Machine-learning estimates, not calculations

4H-SiC (space group P63mc), Na on the Si site next to a Cl_i interstitial | ML-HSE06 (remark: shallow levels aren't counted) | location of ε(0/-1) above the valence band edge: 1.18 eV